{"formula": "Ta alloyed with Mg (T = 750 K)", "xc": "ML-r²SCAN", "ΔG_seg at grain boundaries [eV]": -0.6}
{"formula": "RhSc4Y2Se4", "sg": "#48", "xc": "ML-r²SCAN", "predicted E_g [eV]": 0.0}
{"formula": "BiCsO3", "sg": "#148", "xc": "ML-r²SCAN", "effective mass of holes [m_0]": 10}
{"formula": "Rh2O3(II)-type gallium sesquioxide", "case": "O vacancy (V_O)", "xc": "ML-r²SCAN with HSE06 band edges", "remark": "further charges may be stable", "charge-state transition level (0/+1) referenced to the VBM [eV]": 3.5}
{"formula": "Al0.1875Ga0.8125N/Mg0.125Cd0.0625Zn0.8125O on GaN(0001)", "xc": "ML-HSE06 + SOC", "remark": "this method failed a lab check", "VBO (first layer relative to the second layer) [eV]": -0.2}
{"formula": "Hf2KSi3", "sg": "#63", "case": "(010)-oriented surface", "xc": "ML-r²SCAN", "E_surf [J m-2]": 0.2}
{"formula": "Ac4Sn2Si", "sg": "C2/m", "xc": "ML-r²SCAN", "plasma frequency ω_p [eV]": 1.7}
{"formula": "YMnFeO4", "sg": "P4122", "case": "(210) surface", "xc": "ML-r²SCAN", "E_surf [J m-2]": 1.1}